# Surrogate-model predictions for possibly hypothetical materials

* KNa4AsS4 (space group P21), neutral Na vacancy, Na-rich: ML-r2SCAN meta-GGA energy of formation 2.87 eV
* Al1 Os3 V2 (space group #123), neutral Va_Os defect, Os-rich: ML-r2SCAN meta-GGA energy of formation 1.65 eV
* Sb2 Sc5 (space group #63), neutral Va_Sb defect, Sb-rich: ML-r2SCAN+rVV10 energy of formation 4.39 eV
* Co6 Ni4 Ta5 Zr5 (space group #1), neutral Va_Zr defect, Zr-rich: ML-r2SCAN meta-GGA energy of formation 3.05 eV
* Al2 Hf8 N5 Tl2 (space group #164), neutral Va_N defect, N-rich: ML-r2SCAN meta-GGA energy of formation 3.67 eV
* Ca1 Cr6 N27 Zr20 (space group #166), neutral Va_N defect, N-rich: ML-r2SCAN meta-GGA energy of formation 1.55 eV
* ScGeBO5 (space group C2/c), neutral O vacancy, O-rich: ML-r2SCAN meta-GGA energy of formation 4.41 eV
* Au1 Ru1 V3 (space group #63), neutral Va_Au defect, Au-rich: ML-r2SCAN meta-GGA energy of formation 2.01 eV
* F5 In1 Sr1 (space group #15), neutral Va_In defect, In-rich: ML-r2SCAN meta-GGA energy of formation 12.81 eV
* In9 Li5 P4 Se5 Te4 (space group #2), neutral Va_Se defect, Se-rich: ML-r2SCAN+rVV10 energy of formation 2.61 eV
* Al2 Ge1 Te2 (space group #11), neutral Va_Te defect, Te-rich: ML-r2SCAN+rVV10 energy of formation 2.97 eV
* Ag4 C11 Os4 Ta12 (space group #139), neutral Va_Os defect, Os-rich: ML-r2SCAN meta-GGA energy of formation 0.59 eV